A fitted model's guesses for known or invented materials:

The (102) surface of NbPTe3Se [P4/nmm] was studied in ML-r2SCAN, where its work function φ equals 4.7 eV.